Surrogate-model predictions

According to ML-estimated r2SCAN+rVV10, a film of P6/mmm LaZn5(10-10) on P-3m1 MgO2H2(0001) (remark: this method failed a lab check: work of separation) has an ideal work of separation of 0.82 J/m2.